antiperovskite K3OI (100) with a rock-salt ThP (100) overlayer was studied in ML-r2SCAN+rVV10 (remark: this method failed a lab check), where its interface separation energy equals 1.42 J/m².
Within ML-r2SCAN+rVV10, cubic Pd3Sn (111) with a tetragonal Ti3Ge (110) overlayer (remark: this method failed a lab check) is found to have an interface separation energy of 3.26 J/m².
P4/mmm MnIr(110) on F-43m InAs(110) was studied in ML-r2SCAN+rVV10 (remark: this method failed a lab check), where its interface separation energy equals 2.44 J/m².
Pbam Ca2SnO4(010) on F-43m GaN(110) was studied in ML-r2SCAN+rVV10 (remark: this method failed a lab check), where its interface separation energy equals 1.89 J/m².